Surrogate-model predictions

Task: estimate the ML-r²SCAN+rVV10 result for Sr(101̄0) (P6₃/mmc) deposited on Ir₃Si₄(100) (Pnma).
Answer: work of separation 2.3 J/m2

Q: What does ML-r²SCAN+rVV10 give for Im-3m Nb(100) on Pm-3n V3Ge(110)?
A: The work of separation is 4.97 J/m2.

Task: estimate the ML-r²SCAN+rVV10 result for SiTe₂(101̄0) (P3̄m1) deposited on NbPd₃(001) (I4/mmm).
Answer: work of separation 2.58 J/m2

Task: estimate the ML-r²SCAN+rVV10 result for InBi(102) (P4/nmm) deposited on Co₂Si(001) (Pnma).
Answer: work of separation 1.88 J/m2

Q: What does ML-r²SCAN+rVV10 give for LaPd₃(100) (Pm3̄m) deposited on Ca₄Bi₂O(001) (I4/mmm) (remark: this method failed a lab check: work of separation)?
A: The work of separation is 1.66 J/m2.

Q: What does ML-r²SCAN+rVV10 give for Pt(111) (Fm3̄m) deposited on BaMg₂P₂(0001) (P3̄m1) (remark: this method failed a lab check: work of separation)?
A: The work of separation is 2.51 J/m2.

Q: What does ML-r²SCAN+rVV10 give for NbTe₄(100) (P4/mcc) deposited on Mg₂Ge(110) (Fm3̄m) (remark: this method failed a lab check: work of separation)?
A: The work of separation is 0.9 J/m2.

Q: What does ML-r²SCAN+rVV10 give for Li(100) (Im3̄m) deposited on Dy(101̄1) (P6₃/mmc)?
A: The work of separation is 1.3 J/m2.

Q: What does ML-r²SCAN+rVV10 give for P-3m1 ThCu2P2(10-11) on C2/m As2Te3(001)?
A: The work of separation is 0.82 J/m2.

Task: estimate the ML-r²SCAN+rVV10 result for HfS₂(0001) (P3̄m1) deposited on FeSe₂(001) (Pnnm).
Answer: work of separation 0.35 J/m2

Q: What does ML-r²SCAN+rVV10 give for Zr₃Si(100) (P4₂/n) deposited on NaCl(100) (Fm3̄m) (remark: this method failed a lab check: work of separation)?
A: The work of separation is 0.83 J/m2.

Task: estimate the ML-r²SCAN+rVV10 result for Pd₄Se(100) (P4̄2₁c) deposited on MgB₂(101̄0) (P6/mmm).
Answer: work of separation 4.35 J/m2

Task: estimate the ML-r²SCAN+rVV10 result for RuGa₂(001) (Fddd) deposited on MoTe₂(0001) (P6₃/mmc).
Answer: work of separation 0.79 J/m2

Task: estimate the ML-r²SCAN+rVV10 result for BaNb₇O₉(001) (P4/mmm) deposited on K₂MgH₄(001) (I4/mmm) (remark: this method failed a lab check: work of separation).
Answer: work of separation 1.55 J/m2

Q: What does ML-r²SCAN+rVV10 give for Mo(110) bonded to BN(0001) (layered boron nitride type) (remark: this method failed its lab check)?
A: The work of separation is 1.04 J/m2.

Task: estimate the ML-r²SCAN+rVV10 result for Cd(0001) bonded to La-ended X1 oxyorthosilicate-type La₂SiO₅(010) (remark: this method failed a lab check: a work of adhesion's change between two substrates).
Answer: work of separation 0.59 J/m2

Q: What does ML-r²SCAN+rVV10 give for Pnma Co2Si(100) on Fd-3m ScNi2(110)?
A: The work of separation is 4.76 J/m2.

Task: estimate the ML-r²SCAN+rVV10 result for Fd-3m HfW2(100) on I41md TaAs(001).
Answer: work of separation 4.88 J/m2

Task: estimate the ML-r²SCAN+rVV10 result for MoSi₂(110) (I4/mmm) deposited on Ta(100) (Im3̄m).
Answer: work of separation 4.35 J/m2

Task: estimate the ML-r²SCAN+rVV10 result for TaTe₄(100) (P4/mcc) deposited on GdTaO₄(111̄) (P2/c) (remark: this method failed a lab check: work of separation).
Answer: work of separation 0.32 J/m2

Q: What does ML-r²SCAN+rVV10 give for AgAlSe₂(101) (I4̄2d) deposited on BAs(110) (F4̄3m)?
A: The work of separation is 0.79 J/m2.

Task: estimate the ML-r²SCAN+rVV10 result for Sr₃Ti₂O₇(001) (I4/mmm) deposited on Bi₂SiO₅(100) (Cmc2₁).
Answer: work of separation 1.44 J/m2

Q: What does ML-r²SCAN+rVV10 give for InTe(111) (Fm3̄m) deposited on Pt(111) (Fm3̄m)?
A: The work of separation is 2.58 J/m2.

Task: estimate the ML-r²SCAN+rVV10 result for TiSi(001) (Pnma) deposited on Zr₂Se(110) (Pnnm).
Answer: work of separation 3.3 J/m2

Q: What does ML-r²SCAN+rVV10 give for LaRh(010) (Cmcm) deposited on Mg(101̄0) (P6₃/mmc)?
A: The work of separation is 1.33 J/m2.

Q: What does ML-r²SCAN+rVV10 give for AgIn₅Se₈(001) (P4̄2m) deposited on BaSiO₃(001) (P2₁2₁2₁)?
A: The work of separation is 0.44 J/m2.

Q: What does ML-r²SCAN+rVV10 give for CoAl(110) (Pm3̄m) deposited on AuZn(110) (Pm3̄m)?
A: The work of separation is 3 J/m2.

Task: estimate the ML-r²SCAN+rVV10 result for Li₂CeP₂(101̄1) (P3̄m1) deposited on AgCu₂PS₄(010) (Pmn2₁).
Answer: work of separation 0.63 J/m2

Task: estimate the ML-r²SCAN+rVV10 result for Pm-3m ScAl3(100) on F-43m GaAs(110) (remark: this method failed a lab check: work of separation).
Answer: work of separation 1.44 J/m2

Q: What does ML-r²SCAN+rVV10 give for Rh(111) bonded to rock salt-type CaO(001) (remark: this method failed a lab check: a work of adhesion's change between two substrates)?
A: The work of separation is 1.17 J/m2.

Q: What does ML-r²SCAN+rVV10 give for Y₄C₅(010) (Pbam) deposited on HfSiO₄(101) (I4₁/amd) (remark: this method failed a lab check: work of separation)?
A: The work of separation is 2.02 J/m2.

Task: estimate the ML-r²SCAN+rVV10 result for Rh(001) bonded to TiAl-ended antiperovskite-type Ti₃AlC(111) (remark: this method has passed no lab check, and failed one on pairs that react).
Answer: work of separation 6.1 J/m2